# Properties predicted by machine learning for materials that may not exist (not calculations)

- CsCa₂AsPtO₆ (P2₁/m): ML-r2SCAN α_h 7
- Ta2NbSe2O4 (R3m): ML-r2SCAN+rVV10 Poisson's ratio 0.27
- C₂₂H₃₂MgN₁₂O₁₀ (P1̄): ML-r2SCAN+rVV10 shifted to the HSE06 gap predicted onset–gap separation (E_onset − E_gap) 0.05 eV
- TiBiPO (P4/nmm): ML-r2SCAN interband ε_2 at 3 eV 12
- Ni₃MoP₄Pb (P6̄m2): ML-r2SCAN lightness (L*) 77
- Ga₄RhIr₅ (P4/mmm): ML-r2SCAN reflectance at 550 nm 53 %
- BaAl2SiO3N2 (P212121): ML-r2SCAN elastic modulus c44 65 GPa
- Pd₁₄NiIr (P4/mmm): ML-r2SCAN magnetization 0.31 T
- InSc₃Po₆ (Cmc2₁): ML-r2SCAN+rVV10 shifted to the HSE06 gap RI at 589 nm (along c) 4.5
- Ba₂GeF₆ (Cmce): ML-r2SCAN highest Γ-point LO phonon wavenumber 493 cm⁻¹
- Ni₄CoZr₄YGe (P3̄): ML-r2SCAN smallest eigenvalue of the unscreened plasma frequency tensor 1.9 eV
- WBa₂O₂N₂ (C2/m): ML-r2SCAN vibrational contribution to the free energy at 1000 K -307 meV per atom